Machine-learning estimates, not calculations

film of Au(111) on BaSnO3(100) by ML-predicted r2SCAN+rVV10 (remark: this method failed a lab check: work of separation) -> W_sep 1 J/m2